LaSr5Au7 (Imm2) | ML-DFT-r2SCAN | plasma frequency 3.06 eV
PbBa<sub>4</sub>Se<sub>5</sub> (I4/m) | ML-r2SCAN+rVV10 | hole mass 1.02 m_e
CuAlBr4 (Pna21) | ML-r2SCAN+rVV10 (remark: without LO-TO splitting) | highest zone-center phonon frequency 411 cm⁻¹
CdLaPSe (P3m1), La_Cd + Cd_La antisite pair, charge: 0 | ML-r2SCAN+rVV10 | energy to exchange two nearby atoms 2.15 eV
TiN(001)/LiCl(110) | ML-r2SCAN+rVV10 with HSE06 band edges | electron barrier 2.65 eV
RuFeP<sub>4</sub> (P2/m) | ML-DFT-r2SCAN | bulk modulus 193 GPa
melt-quenched amorphous Ga<sub>6</sub>In<sub>4</sub>Te<sub>59</sub>Se<sub>31</sub> | ML-r2SCAN+rVV10 (remark: a learned potential made the glass) | formation energy -0.03 eV/atom
YCe<sub>3</sub>Na<sub>4</sub>O<sub>8</sub> (P2<sub>1</sub>/c) | ML-DFT-r2SCAN | estimated band gap 0.48 eV
amorphous Co61Si14Hf16Cr9 | ML-DFT-r2SCAN (remark: a learned potential made the glass; the modulus is about 15% above a fully relaxed glass's) | Young's modulus 153 GPa
(0001) Zr<sub>2</sub>LiO<sub>2</sub>N surface (P-3m1) | ML-DFT-r2SCAN | work function 1.63 eV
Cs<sub>2</sub>As<sub>3</sub> (Fmmm), Cs self-interstitial (Cs<sub>i</sub>) | ML-DFT-HSE06 (remark: further charges may be stable) | transition level above valence band (+1/0) 0.97 eV
NdCuTeO<sub>6</sub> (P4<sub>2</sub>nm) | ML-r2SCAN+U and HSE06 | static dielectric constant 16.0
(20-1) Hf<sub>3</sub>Li<sub>4</sub>Si<sub>6</sub>O<sub>20</sub> surface (P2<sub>1</sub>/m) | ML-DFT-r2SCAN | surface energy 1.13 J/m²
Mg<sub>3</sub>CaSr<sub>4</sub>O<sub>8</sub> (Pnma), Sr self-interstitial (Sr<sub>i</sub>) | ML-r2SCAN with HSE06 band edges (remark: further charges may be stable) | transition level above valence band (+1/0) 4.88 eV
P42/mnm MgF2(100) on F-43m InAs(110) | ML-r2SCAN+rVV10 (remark: this method failed a lab check) | work of separation 0.35 J/m²
NiAl on AlP(001) | ML-DFT-r2SCAN | interface energy 1.38 J/m²
O<sub>5</sub>Rh<sub>2</sub>Pt<sub>2</sub> (Cm) | ML-DFT-r2SCAN | estimated band gap 0.00 eV
Zn<sub>0.3125</sub>Cd<sub>0.6875</sub>Se/In<sub>0.75</sub>Al<sub>0.1875</sub>Ga<sub>0.0625</sub>As heterojunction on In<sub>0.625</sub>Al<sub>0.375</sub>As(001) | ML-HSE06 with spin–orbit coupling (remark: this method failed a lab check) | electron barrier from the first layer into the second -0.04 eV
a-SiO<sub>2</sub>/(Dy,Ti)O<sub>x</sub>/a-HfO<sub>2</sub> (Dy:Ti = 75:25 in the interlayer) | ML-DFT-r2SCAN (remark: a learned potential made the glass; this method failed a lab check; the HfO2 is largely crystalline) | threshold shift -0.279 V
CsInSb<sub>2</sub>As<sub>2</sub> (Fmm2), Eu substituting for Sb | ML-r2SCAN with HSE06 band edges (remark: further charges may be stable) | transition level above valence band (0/-1) 0.45 eV
Ac2MgTe4 (Fd-3m), Zr on Ac's site, in the growth that favours it most | ML-r2SCAN+rVV10 with HSE06 band edges (remark: further charges may be stable) | formation energy with Fermi level in mid gap 0.50 eV
melt-quenched amorphous (Bi<sub>2</sub>O<sub>3</sub>)<sub>0.384</sub>(ZrO<sub>2</sub>)<sub>0.551</sub>(Nb<sub>2</sub>O<sub>5</sub>)<sub>0.065</sub> | ML-r2SCAN+rVV10 (remark: a learned potential made the glass) | formation energy -2.44 eV/atom
Ir<sub>6</sub>ScY<sub>5</sub> (Cmmm) | ML-DFT-r2SCAN | plasma frequency 4.34 eV
CaNiSn (P-6m2), (10-10) surface | ML-DFT-r2SCAN | surface energy 1.09 J/m²
AuP (Cmcm) | ML-DFT-r2SCAN | resistivity at 300 K 30.2 μΩ cm
amorphous Si73P14Al13 oxide | ML-DFT-r2SCAN (remark: a learned potential made the glass) | static dielectric constant 4.06
Zr (P63/mmc), Zr migration by the vacancy mechanism, path: the easiest | ML-r2SCAN on a learned potential's paths | migration barrier 0.53 eV
P6<sub>3</sub>/mcm Y<sub>5</sub>Ge<sub>3</sub>(10-10)/P4/mmm Ba<sub>2</sub>Nb<sub>5</sub>O<sub>9</sub>(001) | ML-r2SCAN+rVV10 (remark: this method failed a lab check) | work of separation 2.19 J/m²
amorphous As48Se52 | an ML model of a learned potential | density 4.26 g/cm³
C<sub>6</sub>H<sub>4</sub>I<sub>2</sub>N<sub>2</sub>AlSe (P2/c) | ML-r2SCAN+rVV10 | mean electron effective mass 5.8 electron masses
TiAcO<sub>3</sub> (Pm-3m) | ML-DFT-HSE06 | estimated band gap 0.11 eV
amorphous Y<sub>2</sub>O<sub>3</sub>/SiGe | ML-r2SCAN with hybrid band edges (remark: a learned potential made the glass; this method failed a lab check) | electron barrier 1.87 eV